Surrogate-model predictions for possibly hypothetical materials (not calculations).

At the ML-r²SCAN+rVV10 level, hexagonal Ca2Cl9Mn2Rb3Te [P63/mmc] shows a hole effective mass of 3.1 mₑ.

At the ML-r2SCAN meta-GGA level, orthorhombic AuNi2Pd3 [Pmma] shows a resistivity ρ at 300 K of 7 μΩ·cm.

According to ML-HSE06+SOC, an In0.625Al0.375As0.5625Sb0.4375/AlAs0.3125Sb0.6875 heterostructure (substrate: GaSb(001)) (remark: this method failed a lab check) has a valence band lineup (In0.625Al0.375As0.5625Sb0.4375 measured from AlAs0.3125Sb0.6875) of 0.1 eV.

At the ML-r²SCAN with HSE06 band edges level, the point defect Vac_O in monoclinic Ba2O4Se [P21/c] (at the allowed chemical potentials that minimize its formation energy) (remark: further charges may be stable) shows an E_form (E_F at midgap) of 0.8 eV.

According to ML-r2SCAN meta-GGA, hexagonal InRu [P-6m2] has a shear modulus μ of 66 GPa.

According to ML-r2SCAN meta-GGA, ScTiRh6 [P4/mmm] has a shear modulus μ of 113 GPa.

According to ML-r²SCAN, quasi-harmonic to first order, orthorhombic Hf8Ti3V12Y5 [Cmm2] has an average linear CTE at 300 K (r2SCAN) of 9 ppm/K.

At the ML-r²SCAN+rVV10 level, the neutral point defect Vac_Zn in trigonal SeTe4Zn5 [P3m1] (in the zinc-rich limit) shows a formation enthalpy of 2.1 eV.

At the ML-r²SCAN+rVV10 with HSE06 band edges level, Rh2O3(100) with a Pt(110) overlayer (remark: this method failed a lab check) shows a Schottky barrier height for electrons of 1.2 eV.

At the ML-r²SCAN+rVV10 level, a (1 0 0) slab of monoclinic Br15Cl5I4La8 [Cm] shows a surface formation energy of 0.2 J/m².

According to ML-r2SCAN meta-GGA, monoclinic AlLiSb2Sr [P2/m] (remark: without LO-TO splitting) has an ω_max(Γ) of 372 cm-1.

According to ML-HSE06 hybrid DFT, tetragonal Al2BaSe4 [I422] has an estimated band gap of 3.9 eV.

At the ML-r2SCAN meta-GGA level, a (1 0 2) slab of monoclinic AgBiS2 [P21/c] shows an ionization potential (IP) of 5.1 eV.

According to ML-r²SCAN+rVV10 with HSE06 band edges, the Pr2O2S(01-11)/RbHoSe2(10-11) interface (remark: 4f levels left out) has a valence band lineup (Pr2O2S measured from RbHoSe2) of -0.8 eV.

At the ML-r²SCAN+rVV10 level, PtSi(100) on a cubic CuI(110) substrate (remark: this method failed a lab check) shows a W_sep of 0.9 J/m².

According to ML-RPBE, a (0 1 1) slab of orthorhombic AuBi2Sr [Cmcm] has an E_ad of H using RPBE of 0.3 eV.

According to an ML model of the study of adsorption in HSE06+D4 (starting from r²SCAN's structures), the (110) surface of RhIn [Pm-3m] has a ΔE_ads(CO) at the HSE06-D4 level of -2.0 eV.

According to ML-r²SCAN+rVV10, a-Si:H (27 at.% H, mass density 2.341 g cm⁻³) (remark: a learned potential made the glass) has an E_form of 0.3 eV/atom.

According to ML-HSE06 hybrid DFT, tetragonal silver chromate (Ag2CrO4) [I-42m] has an estimated band gap of 2.3 eV.

At the ML-r²SCAN+rVV10 level, orthorhombic K2MnS4Ti [Fddd] shows an estimated band gap of 1.6 eV.

At the ML-r²SCAN+rVV10 level, monolayer PtTe2 on Sb(0001) shows an ideal work of separation (unrelaxed) of 0.3 J/m².

At the ML-HSE06+SOC level, Hg0.5625Zn0.4375S/Al0.4375Ga0.5625As on InP(001) (remark: this method failed a lab check) shows a valence band lineup (Hg0.5625Zn0.4375S measured from Al0.4375Ga0.5625As) of -0.7 eV.

According to ML-r²SCAN+rVV10, trigonal Br7TeZr3 [P-3m1] has an estimated band gap of 0.3 eV.

According to ML-r2SCAN meta-GGA, cubic Ni3Pd5Rh2Sn15Y3 [F-43m] has a shear modulus μ of 39 GPa.

According to ML-r2SCAN meta-GGA, trigonal Ag2B3Ni [P-3m1] has an enthalpy of formation of 0.1 eV/atom.

According to ML-r2SCAN meta-GGA, the (30-32) surface of La4Ga3GeRh4 [P-62m] has a vacuum work function of 3.2 eV.

According to ML-DFT-LDA, orthorhombic Ge2IrRh [Pnma] has a bulk modulus of 204 GPa.

According to ML-r²SCAN+rVV10 with HSE06 band edges, I4mm Pb2ZrTiO6(110) [perovskite (100)] on I4/mmm Na2HgO2(110) has a valence band lineup (Pb2ZrTiO6 measured from Na2HgO2) of 1.0 eV.

At the ML-r²SCAN+rVV10 with HSE06 band edges level, monolayer SnSe on As(01-12) (remark: this method failed a lab check) shows a Schottky barrier height for electrons of 1.0 eV.

At the ML-r2SCAN meta-GGA level, monoclinic BSe3Y [C2/m] shows an estimated band gap of 1.2 eV.

At the ML-r²SCAN+rVV10 level, orthorhombic CuNpRbS3 [Cmcm] shows a bulk modulus of 39 GPa.

According to ML-r2SCAN meta-GGA, a-BON (42.4 at.% B, 45.5 at.% O and 12.1 at.% N) (remark: a learned potential made the glass) has an ε(0) of 4.0.